Approximate values: calculated results with some random noise added.

Next is a pair made of a N-for-O substitution and an O vacancy defect in cubic yttrium(III) oxide (Ia-3), where approximate DFT-HSE06 puts the binding energy (positive if they attract) (N_O(-1) + v_O(+2) → N_O–v_O(+1)) at about 1.1 eV.
For a pair made of an As-for-Si substitution and a P-for-Ge substitution in zinc-blende Si0.5Ge0.5 (alloy with ordered site occupancy) (remark: As_Si–P_Ge can rearrange into a lower defect), approximate DFT-HSE06 gives the binding energy (positive if they attract) (Fermi level at the conduction band's bottom) as 0.1 eV.
Q: What is the approximate DFT-HSE06 binding energy (positive if they attract) (Ga_In(0) + Zn_In(-1) → Ga_In–Zn_In(-1)) for Ga on In's site next to Zn on In's site in bixbyite In2O3 (Ia-3)? A: -0.48 eV.
Here the binding energy (positive if they attract) (Fermi level at the conduction band's bottom) for a pair made of an Y-for-Hf substitution and an Y-for-Hf substitution in baddeleyite-type hafnium dioxide is given by approximate DFT-HSE06 as -0.2 eV.
Turning to a pair made of a C-for-B substitution and a C-for-B substitution in cubic boron nitride, the approximate PBE0 binding energy (positive if they attract) (C_B(0) + C_B(+1) → C_B–C_B(+1)) amounts to about 0.23 eV.
